| Compound | Symmetry | Theory | Remark | Result |
|---|---|---|---|---|
| amorphous Ge₀.₁₉Sb₀.₁₇Te₀.₆₄ | - | ML-r²SCAN+D3 | a learned potential made the glass | predicted E_g excluding tail states 0.93 eV |
| bilayer SiSnSe | - | ML-r²SCAN+rVV10 | this method failed a lab check | work of adhesion (W_ad) 0.305 J/m^2 |
| Mg₃Mn₃CdCu₈Ge₃S₂₀ | P1̄, No. 2 | ML-r²SCAN and HSE06 | - | static dielectric constant κ 9.4 |
| MgFePd14 | P4/mmm | ML-DFT (r2SCAN) | - | predicted electronic band gap 0.00 eV |